Estimates, from a fitted model

For each compound: ML-estimated mean atomic volume [Å³]; ML-estimated compression modulus [GPa]; ML-estimated highest zone-center phonon frequency [cm⁻¹]; ML-estimated thermal conductivity [W/(m K)]; ML-estimated shear modulus [GPa]
LaPd12 (I4/mmm, No. 139): 16.0, 164, 210, 34, 45.1
Cs10Sn2O9: 26, 27.4, 550, 0.68, 9.8
WLiH8C2N2O4 (P-1, No. 2): 9.6, 18.4, 3200, 1.9, 11.4
K4SiSe4 (Pnma): 32, 17.9, 440, 0.8, 7.8
ReTe8Pt6: 23, 64, 200, 11, 29.6
Sr5Nb2O9(O2): 14.8, 108, 770, 1.9, 56
Na2CoAs2 (Cmcm): 21, 34.4, 330, 2.2, 18.2
TlInO3: 13.4, 167, 590, 7.6, 53
KTa2PSe10: 27, 19.6, 430, 0.9, 10.1
TiAsH3O5: 10.7, 36.4, 2400, 1.7, 23.6
Ce3MnAl24Ag8: 17.9, 91, 360, 21, 49.5
BaF5In: 14.6, 48.4, 540, 1.6, 26.2
InTe4P4Se4 (F-43m, No. 216): 28, 25.3, 430, 0.9, 11.4
H15AuCl3N5: 10.3, 17.6, 3200, 1.6, 7.7
CsOs6 (Pm-3m, No. 221): 17.5, 201, 220, 21, 101
PrHo3O6: 14.9, 151, 620, 3.0, 67